Surrogate-model predictions

With ML-estimated HSE06, we obtain for the 1NN complex of the S-on-O substitution with the P-on-Ga substitution in β-Ga2O3 a binding energy for E_F pinned at the conduction band's bottom of 0.33 eV.

Calculations on the Na_Al-Si_La pair in rhombohedral LaAlO3 (R-3c) with estimated HSE06 yield an energy lowering upon pairing, Na_Al(+1) + Si_La(+1) → Na_Al–Si_La(+2) of 1.28 eV.

With ML-estimated HSE06, we obtain for a single S atom replacing O paired with F on the O sublattice at nearest-neighbour distance in α-quartz SiO2 (remark: shallow levels aren't counted) a transition level above valence band (+1/-1) of 5.11 eV.

With ML-HSE06, we obtain for the first-neighbour pair formed by Ag substituting for Hf and Ta substituting for Hf in monoclinic HfO2 (P21/c) (remark: shallow levels aren't counted) a ε(0/-1) referenced to the valence band edge of 1.5 eV.